| Compound | Space group | Case | Functional | Remark | Transition level above valence band (+1/0) [eV] |
|---|---|---|---|---|---|
| ordered Ba₂AsI₀.₅Cl₀.₅ | P2/m | Ba antisite on the I site (Ba_I) | ML-r2SCAN+rVV10 with HSE06 band edges | further charges may be stable | 1.0 |
| Ta₆Ca₃C₄O₂₆ | P-42m | O vacancy defect (Vac_O) | ML-DD-RSH-CAM | further charges may be stable | 5.5 |
| Ga₂GeO | I-42d | O antisite on the Ga site (O_Ga) | ML-DD-RSH-CAM | further charges may be stable | 0.3 |
| AgCaAs | P6₃mc | As self-interstitial (Asᵢ) | ML-HSE06 hybrid DFT | further charges may be stable | 0.0 |
| SrTe | Fm-3m | Cl on Te's site | ML-r2SCAN+rVV10 with HSE06 band edges | further charges may be stable | 2.4 |
| CdCu₂GeSe₂S₂ | Fmm2 | substitutional W impurity at the Cu site (W_Cu) | ML-r2SCAN with HSE06 band edges | further charges may be stable | 1.0 |
| HfSiO₄ | P3₁21 | substitutional Nb impurity at the Hf site (Nb_Hf) | ML-HSE06 hybrid DFT | further charges may be stable | 3.9 |
| argyrodite-type TaAg₇S₆ | Pc | substitutional vanadium impurity at the Ta site | ML-r2SCAN with HSE06 band edges | further charges may be stable | 0.2 |